Estimates for ideal, clean interfaces

- ScAlO3(110) [Pnma]/BeF2(10-10) [P3121]: surrogate r²SCAN+rVV10 work of separation 2.04 J m⁻²
- Zn(0001) [P63/mmc]/BeTe(111)B [F-43m]: surrogate r²SCAN+rVV10 (remark: this method failed a lab check: work of separation) work of separation 0.6 J m⁻²
- BaAu2P4(001) [Fddd]/RbCaF3(100) [Pm-3m]: surrogate r²SCAN+rVV10 work of separation 0.48 J m⁻²
- NbO(110) (niobium monoxide type)–Pt(001) interface: surrogate r²SCAN+rVV10 (remark: this method has passed no lab check, and failed one on pairs that react) work of separation 3.91 J m⁻²
- Ta2Si(112) [I4/mcm]/YSi(001) [Cmcm]: surrogate r²SCAN+rVV10 work of separation 3.01 J m⁻²
- TbTe(100) [Fm-3m]/LuIr2(111) [Fd-3m]: surrogate r²SCAN+rVV10 work of separation 2.33 J m⁻²
- WSi-ended W5Si3(110) (W5Si3 type)–Bi(0001) interface: surrogate r²SCAN+rVV10 (remark: this method has passed no lab check, and failed one on pairs that react) work of separation 2.1 J m⁻²
- MgAu(100) [Pm-3m]/Ba4As2O(101) [I4/mmm]: surrogate r²SCAN+rVV10 (remark: this method failed a lab check: work of separation) work of separation 1.08 J m⁻²
- W2B(001) [I4/mcm]/PtSb(10-10) [P63/mmc]: surrogate r²SCAN+rVV10 work of separation 3.36 J m⁻²
- MgSe2(100) [Pa-3]/SrHCl(001) [P4/nmm]: surrogate r²SCAN+rVV10 work of separation 0.22 J m⁻²
- ScPt(111) [Pm-3m]/Ru(10-11) [P63/mmc]: surrogate r²SCAN+rVV10 work of separation 3.79 J m⁻²
- NiTe2(0001) [P-3m1]/Cr(110) [Im-3m]: surrogate r²SCAN+rVV10 work of separation 2.23 J m⁻²
- Cu(100) [Fm-3m]/MgGeP2(001) [I-42d]: surrogate r²SCAN+rVV10 (remark: this method failed a lab check: work of separation) work of separation 2.32 J m⁻²
- MgPd(110) [Pm-3m]/LaFeO3(100) [Pnma]: surrogate r²SCAN+rVV10 (remark: this method failed a lab check: work of separation) work of separation 1.75 J m⁻²
- C-ended Ti3AlC(001) (antiperovskite type)–Pd(111) interface: surrogate r²SCAN+rVV10 (remark: this method has passed no lab check, and failed one on pairs that react) work of separation 4.03 J m⁻²
- Al3Sc(111) on Ru-ended RuSi(111) (caesium chloride structure): surrogate r²SCAN+rVV10 (remark: this method has passed no lab check, and failed one on pairs that react) work of separation 3.68 J m⁻²
- PdTe2(0001) [P-3m1]/Y4C5(110) [Pbam]: surrogate r²SCAN+rVV10 work of separation 1.46 J m⁻²
- Ru7B3(10-10) [P63mc]/La2SiO5(10-1) [P21/c]: surrogate r²SCAN+rVV10 (remark: this method failed a lab check: work of separation) work of separation 1.55 J m⁻²
- LuRh2(111) [Fd-3m]/TmOI(001) [P4/nmm]: surrogate r²SCAN+rVV10 (remark: this method failed a lab check: work of separation) work of separation 1 J m⁻²
- P-62m TaN(10-10) on I-42d CuGaS2(101): surrogate r²SCAN+rVV10 (remark: this method failed a lab check: work of separation) work of separation 2.16 J m⁻²
- AlAs(110) [F-43m]/CaTiO3(001) [Pnma]: surrogate r²SCAN+rVV10 work of separation 1.66 J m⁻²
- Pt2Si3(10-10) [P63/mmc]/Ta(110) [Im-3m]: surrogate r²SCAN+rVV10 work of separation 3.9 J m⁻²
- TaN(10−10) (tungsten carbide structure)–Pt(111) interface: surrogate r²SCAN+rVV10 (remark: this method has passed no lab check, and failed one on pairs that react) work of separation 2.3 J m⁻²
- TiAl3(101) [I4/mmm]/Sr2Si(100) [Pnma]: surrogate r²SCAN+rVV10 (remark: this method failed a lab check: work of separation) work of separation 1.46 J m⁻²